README: all listed values are machine-learned estimates of what the stated method would give and should not be cited as calculations or measurements. Some random noise has been added.

ML-HSE06 | Au substituting for In adjacent to Pd at an interstitial site in bixbyite In2O3 | neutral binding energy (referenced to the two isolated neutral defects, positive if pairing is favoured) | 2.28 eV
The ML-HSE06 defect binding energy (pair and separate parts all uncharged, positive means bound) for zinc-blende InP with Se on the P sublattice sitting right next to a single Cu atom replacing In is 1.42 eV.
Based on ML-HSE06, the complex binding energy (sum of the two neutral formation energies minus that of the neutral pair) for the nearest-neighbour pair of substitutional H on the C site and Ag occupying one Si site in SiC (F-43m) is estimated at about 2.6 eV.
Using ML-HSE06, we find that the binding energy for a pair of adjacent defects in SiGe, ordered as zinc blende (the real alloy is random) comprising an extra O atom between lattice sites and one Se atom in place of a host Ge atom (remark: all defects neutral) is 1.45 eV.
In ML-r2SCAN, the work of separation (relaxed, with the impurity staying on whichever surface gives the lower energy) associated with the Ru(0001)-on-O-ended PdCoO2(0001) (delafossite structure) interface carrying 6.3e14 atoms/cm² of Cl (remark: not checked against measurements) is 0.3 J/m².
With ML-HSE06, the binding energy (neutral pair relative to its separate neutral parts, positive if bound) for the 1NN complex of the Ti_Si substitutional defect with substitutional Nb on the Si site in Si (Fd-3m) is about 2.5 eV.
The ML-r2SCAN+rVV10 data give the relaxed separation work for a film of TiN(001) on C40-type TaSi2(10-11) with Al at a coverage of 0.42 ML at the interface (remark: this method has passed no lab check, and failed one on pairs that react) as 1.4 J/m2.
The ML-r2SCAN result for the relaxed work of separation (cost per unit area of detaching the film, with the impurity on the more favourable face) of a layer of Al(111) on a substrate of C49-type HfSi2(101) with B at an areal density of 10.0 nm^-2 sandwiched between them (remark: not checked against measurements) is about 1.8 J/m².
The ML-r2SCAN prediction for the segregation energy (minimum dopant energy over interface sites minus its energy within the semiconductor) of the H_i defect at the plane of contact between Au (fcc) and Si(110) (remark: an idealized interface) is about -0.7 eV.
This section concerns Li at a site normally held by Ge adjacent to S at an interstitial site in SiGe, whose association energy (energy released on pairing, with all species neutral) in ML-HSE06 is about 3.1 eV.
If ML-HSE06 is used for a single Ag interstitial and substitutional Zr on the C site on neighbouring sites in C (remark: all defects neutral), the resulting pair binding energy is 2.3 eV.
If you need the interfacial work of separation (both surfaces relaxed, impurity retained by the one that binds it more strongly) for Pt(111) bonded to Al2O3(0001) (corundum structure) with 1/3 ML of B in between (remark: this method failed a lab check: a work of adhesion's change between two substrates), ML-r2SCAN+rVV10 gives 2.57 J/m².
ML-HSE06 | Sb at a site normally held by O and a single O interstitial on neighbouring sites in TiO2 (I41/amd) | neutral binding energy (referenced to the two isolated neutral defects, positive if pairing is favoured) | 2.8 eV
The predicted neutral-state binding energy for an interstitial Ru atom and Na on the Al sublattice on neighbouring sites in α-Al2O3, using ML-HSE06, is 7.40 eV.
ML-HSE06 pairwise binding energy for Bi at a site normally held by Ga directly beside a single H atom replacing N in wurtzite GaN (remark: all defects neutral): 3.9 eV.
For the Ag(001)/Al-ended Ti2AlN(0001) (211 MAX structure) boundary decorated with 1.18 ML of Mn (remark: not checked against measurements), the relaxed separation work expected from ML-r2SCAN is 2.2 J/m2.
If ML-r2SCAN+rVV10 is used for Ga(010) on FeSi-type CoSi(001) with an amount of F equivalent to 1 ML where the two meet (remark: this method has passed no lab check, and failed one on pairs that react), the resulting relaxed work of separation (cost per unit area of detaching the film, with the impurity on the more favourable face) is 1.6 J/m².
